## Ca6InPd2 in No. 166
ML-r2SCAN meta-GGA results
estimated band gap Eg: 0.00 eV